C12H14N4O6Zn (No. 2) | ML-r²SCAN+rVV10 | hole mass: 9.4 m_e
Be2InSbTe2 (No. 36), (1 0 0) surface plane | ML-r²SCAN+rVV10 | ionization potential: 5.16 eV
Zr6Sb2O (No. 12), (3 1 0) surface plane | ML-r²SCAN | work function: 3.77 eV
Sn6PtTe3S2 (No. 12) | ML-r²SCAN+rVV10 | plasma frequency: 2.91 eV
La2Cu2O5 (No. 13), V_O (q = 0) center, O-rich chemical potentials | ML-r²SCAN+U | formation energy: 2.32 eV
Os (0001) contact to 1L GeSe | ML-r²SCAN+rVV10 with HSE06 band edges (remark: this method failed a lab check) | electron barrier: 0.86 eV
Er4PtSeS2 (No. 10) | ML-r²SCAN+rVV10 | shear modulus: 46.8 GPa
melt-quenched amorphous Si0.68Y0.2Al0.12OxNy (N/(N+O) = 0.06) | ML-r²SCAN (remark: a learned potential made the glass) | static dielectric constant: 7.06